crystalline Ir3Ru on an a-Al2O3 substrate, with 2 O/nm² at the interface | ML-r²SCAN (remark: a learned potential made the glass) | rigid work of separation 1.40 J m-2
largely disordered Cr3La on an a-HfO2 substrate, with 2 O/nm² at the interface | ML-r²SCAN (remark: a learned potential made the glass) | rigid work of separation 3.53 J m-2
largely disordered Sc on an a-Al2O3 substrate, with 2 O/nm² at the interface | ML-r²SCAN (remark: a learned potential made the glass) | rigid work of separation 4.42 J m-2
crystalline HfTi on an a-Al2O3 substrate | ML-r²SCAN (remark: a learned potential made the glass) | rigid work of separation 4.25 J m-2
Co3La on an a-ZrO2 substrate | ML-r²SCAN (remark: a learned potential made the glass) | rigid work of separation 2.72 J m-2
largely disordered Sc3Cu on an a-HfO2 substrate, with 7 O/nm² at the interface | ML-r²SCAN (remark: a learned potential made the glass) | rigid work of separation 3.79 J m-2
crystalline W3Sr on an a-Al2O3 substrate | ML-r²SCAN (remark: a learned potential made the glass) | rigid work of separation 2.88 J m-2
Mo3Sn on amorphous HfO2 | ML-r²SCAN (remark: a learned potential made the glass) | rigid work of separation 0.97 J m-2
crystalline Mo3ScN4 on amorphous ZrO2 | ML-r²SCAN (remark: a learned potential made the glass) | rigid work of separation 2.30 J m-2
largely disordered IrTi on an a-Al2O3 substrate | ML-r²SCAN (remark: a learned potential made the glass) | rigid work of separation 3.75 J m-2
Au3Sc on an a-ZrO2 substrate | ML-r²SCAN (remark: a learned potential made the glass) | rigid work of separation 2.24 J m-2
crystalline TiV on an a-HfO2 substrate | ML-r²SCAN (remark: a learned potential made the glass) | rigid work of separation 4.24 J m-2
Zr3Mo on an a-ZrO2 substrate | ML-r²SCAN (remark: a learned potential made the glass) | rigid work of separation 3.97 J m-2
crystalline Rh3Nb on an a-HfO2 substrate, with 2 O/nm² at the interface | ML-r²SCAN (remark: a learned potential made the glass) | rigid work of separation 3.19 J m-2
Sc3Mn on amorphous ZrO2 with 4.5 O/nm² between them | ML-r²SCAN (remark: a learned potential made the glass) | rigid work of separation 4.38 J m-2
crystalline PdC on an a-ZrO2 substrate, with 7 O/nm² at the interface | ML-r²SCAN (remark: a learned potential made the glass) | rigid work of separation 2.79 J m-2
crystalline V3ZrC4 on an a-HfO2 substrate | ML-r²SCAN (remark: a learned potential made the glass) | rigid work of separation 1.52 J m-2
crystalline TaVN2 on an a-Al2O3 substrate, with 7 O/nm² at the interface | ML-r²SCAN (remark: a learned potential made the glass) | rigid work of separation 3.32 J m-2
PtHf on an a-SiO2 substrate | ML-r²SCAN (remark: a learned potential made the glass) | rigid work of separation 2.10 J m-2
WTi on an a-SiO2 substrate | ML-r²SCAN (remark: a learned potential made the glass) | rigid work of separation 3.00 J m-2
largely disordered VZr on an a-ZrO2 substrate, with 4.5 O/nm² at the interface | ML-r²SCAN (remark: a learned potential made the glass) | rigid work of separation 3.92 J m-2
crystalline OsTi on an a-HfSiO4 substrate, with 7 O/nm² at the interface | ML-r²SCAN (remark: a learned potential made the glass) | rigid work of separation 2.26 J m-2
crystalline Mo3WN4 on amorphous ZrO2 with 4.5 O/nm² between them | ML-r²SCAN (remark: a learned potential made the glass) | rigid work of separation 3.86 J m-2
Hf3Au on an a-Al2O3 substrate | ML-r²SCAN (remark: a learned potential made the glass) | rigid work of separation 3.16 J m-2